- F4̄3m InSb(110)/Pnma MoO₃(100) stack, lattice match 2: ML-r2SCAN+rVV10 interface dipole potential step ΔV -2.09 eV
- P4/nmm Ba₂OTe(001)/Fm3̄m MgO(100) stack: ML-r2SCAN+rVV10 interface dipole potential step ΔV -0.13 eV
- Pnma YScO3(001) on I4/mmm Ba4Sb2O(001): ML-r2SCAN+rVV10 interface dipole potential step ΔV 0.27 eV
- R3̄m RbDyS₂(101̄4)/Imma Zn₂SnO₄(101) [spinel (111)] stack: ML-r2SCAN+rVV10 interface dipole potential step ΔV -0.07 eV